Estimated by a model fitted to DFT

{"formula": "tetragonal Hf3Si2 (111) deposited on MAX-phase Ti2AlN (0001)", "xc": "surrogate r2SCAN+rVV10", "ideal work of separation (W_sep) [J/m^2]": 4.33}
{"formula": "tetragonal TiAl3 (001) deposited on rhombohedral RbLuS2 (0001)", "xc": "surrogate r2SCAN+rVV10", "remark": "this method failed a lab check: work of separation", "ideal work of separation (W_sep) [J/m^2]": 0.35}
{"formula": "palmierite-type Ba3V2O8 (01-12) deposited on cubic SiGe (110)", "xc": "surrogate r2SCAN+rVV10", "ideal work of separation (W_sep) [J/m^2]": 0.89}
{"formula": "body-centered tetragonal In (101) deposited on orthorhombic Ir3Si4 (100)", "xc": "surrogate r2SCAN+rVV10", "ideal work of separation (W_sep) [J/m^2]": 1.99}
{"formula": "Pm-3m TmIn3(111) on P63/mmc Ru2B3(10-10)", "xc": "surrogate r2SCAN+rVV10", "ideal work of separation (W_sep) [J/m^2]": 2.87}
{"formula": "hexagonal NdGa2 (10-11) deposited on L12 ScRh3 (100)", "xc": "surrogate r2SCAN+rVV10", "ideal work of separation (W_sep) [J/m^2]": 4.18}
{"formula": "Fd-3m YNi2(110) on Pnma LaInO3(100)", "xc": "surrogate r2SCAN+rVV10", "remark": "this method failed a lab check: work of separation", "ideal work of separation (W_sep) [J/m^2]": 2.54}
{"formula": "cubic SrHg (100) deposited on tetragonal LaOF (001)", "xc": "surrogate r2SCAN+rVV10", "remark": "this method failed a lab check: work of separation", "ideal work of separation (W_sep) [J/m^2]": 1.06}
{"formula": "cubic K2SnCl6 (110) deposited on β-YSF (0001)", "xc": "surrogate r2SCAN+rVV10", "ideal work of separation (W_sep) [J/m^2]": 0.47}
{"formula": "TiC (110)–V (110) interface", "xc": "surrogate r2SCAN+rVV10", "remark": "this method has passed no lab check, and failed one on pairs that react", "separation work [J/m^2]": 5.69}
{"formula": "tetragonal FePt (001) deposited on perovskite CaSnO3 (010)", "xc": "surrogate r2SCAN+rVV10", "remark": "this method failed a lab check: work of separation", "ideal work of separation (W_sep) [J/m^2]": 2.52}
{"formula": "AuCu3-type TmIn3 (100) deposited on X1-La2SiO5 (100)", "xc": "surrogate r2SCAN+rVV10", "remark": "this method failed a lab check: work of separation", "ideal work of separation (W_sep) [J/m^2]": 1.1}
{"formula": "B20 PdGa (100) deposited on rutile RuO2 (110)", "xc": "surrogate r2SCAN+rVV10", "ideal work of separation (W_sep) [J/m^2]": 1.7}
{"formula": "P63/mmc Sr(10-11) on R-3m RbLuSe2(10-11)", "xc": "surrogate r2SCAN+rVV10", "remark": "this method failed a lab check: work of separation", "ideal work of separation (W_sep) [J/m^2]": 0.49}
{"formula": "tetragonal TiAlN2 (001) [rock salt (100)] deposited on tetragonal CuGaTe2 (103)", "xc": "surrogate r2SCAN+rVV10", "remark": "this method failed a lab check: work of separation", "ideal work of separation (W_sep) [J/m^2]": 1.4}
{"formula": "Ni2Si (100)–Be (0001) interface", "xc": "surrogate r2SCAN+rVV10", "remark": "this method has passed no lab check, and failed one on pairs that react", "separation work [J/m^2]": 3.19}
{"formula": "CsCl-type ThTe (111) deposited on rhombohedral CrBr3 (0001)", "xc": "surrogate r2SCAN+rVV10", "remark": "this method failed a lab check: work of separation", "ideal work of separation (W_sep) [J/m^2]": 0.79}
{"formula": "trigonal IrGe4 (10-11) deposited on tetragonal MgF2 (100)", "xc": "surrogate r2SCAN+rVV10", "remark": "this method failed a lab check: work of separation", "ideal work of separation (W_sep) [J/m^2]": 0.32}
{"formula": "P-6m2 NbN(10-10) on I41/amd Mo2N(001)", "xc": "surrogate r2SCAN+rVV10", "ideal work of separation (W_sep) [J/m^2]": 4.53}
{"formula": "Im-3m Mo(110) on P6322 BaAl2O4(0001)", "xc": "surrogate r2SCAN+rVV10", "remark": "this method failed a lab check: work of separation", "ideal work of separation (W_sep) [J/m^2]": 1.8}
{"formula": "orthorhombic CaTi2O4 (010) deposited on tetragonal W5Si3 (100)", "xc": "surrogate r2SCAN+rVV10", "ideal work of separation (W_sep) [J/m^2]": 2.04}
{"formula": "zircon-type CaCrO4 (101) deposited on trigonal MgI2 (0001)", "xc": "surrogate r2SCAN+rVV10", "ideal work of separation (W_sep) [J/m^2]": 0.25}
{"formula": "hexagonal K3As (0001) deposited on hexagonal ZnO (11-20)", "xc": "surrogate r2SCAN+rVV10", "ideal work of separation (W_sep) [J/m^2]": 0.75}
{"formula": "fcc Al (110) deposited on β-Mn-type Mo3Al2C (110)", "xc": "surrogate r2SCAN+rVV10", "ideal work of separation (W_sep) [J/m^2]": 3.45}
{"formula": "body-centered tetragonal In (110) deposited on monoclinic Ta2O5 (110)", "xc": "surrogate r2SCAN+rVV10", "remark": "this method failed a lab check: work of separation", "ideal work of separation (W_sep) [J/m^2]": 0.81}
{"formula": "cubic CoGa (110) deposited on rock-salt SrPo (100)", "xc": "surrogate r2SCAN+rVV10", "remark": "this method failed a lab check: work of separation", "ideal work of separation (W_sep) [J/m^2]": 0.83}
{"formula": "cubic LaCd (111) deposited on hexagonal ZrNi3 (0001)", "xc": "surrogate r2SCAN+rVV10", "ideal work of separation (W_sep) [J/m^2]": 3.27}
{"formula": "hexagonal Hf5Si3 (0001) deposited on hexagonal La (0001)", "xc": "surrogate r2SCAN+rVV10", "ideal work of separation (W_sep) [J/m^2]": 2.74}
{"formula": "cubic NaCl (100) deposited on double perovskite Ca3WO6 (001)", "xc": "surrogate r2SCAN+rVV10", "ideal work of separation (W_sep) [J/m^2]": 0.99}
{"formula": "PdSi (011)–Ag (111) interface", "xc": "surrogate r2SCAN+rVV10", "remark": "this method has passed no lab check, and failed one on pairs that react", "separation work [J/m^2]": 2.1}
{"formula": "tetragonal TaO2 (101) deposited on rock-salt InTe (111)", "xc": "surrogate r2SCAN+rVV10", "ideal work of separation (W_sep) [J/m^2]": 0.93}
{"formula": "rhombohedral KTbS2 (0001) deposited on rhombohedral RbHoS2 (11-20)", "xc": "surrogate r2SCAN+rVV10", "ideal work of separation (W_sep) [J/m^2]": 0.38}